# Properties predicted by machine learning for possibly hypothetical materials (not simulated directly)

amorphous SiO2/HfO2 with an oxide layer of 50% Lu and 50% Sc was studied in ML-r2SCAN meta-GGA (remark: a learned potential made the glass; this method failed a lab check; the HfO2 is largely crystalline), where its shift in threshold voltage equals -0.188 V. an amorphous SiO2/HfO2 stack with an oxide layer whose cations are 75% strontium and 25% beryllium was studied in ML-r2SCAN meta-GGA (remark: a learned potential made the glass; this method failed a lab check; the HfO2 is largely crystalline), where its shift in threshold voltage equals -0.956 V. Within ML-r2SCAN meta-GGA, an amorphous SiO2/HfO2 stack with an oxide layer whose cations are 75% vanadium and 25% tungsten (remark: a learned potential made the glass; this method failed a lab check; the HfO2 is largely crystalline) is found to have a shift in threshold voltage of -0.221 V. Within ML-r2SCAN meta-GGA, an amorphous SiO2/HfO2 stack with an oxide layer whose cations are 50% cerium and 50% sodium (remark: a learned potential made the glass; this method failed a lab check; the HfO2 is largely crystalline) is found to have a shift in threshold voltage of -0.973 V.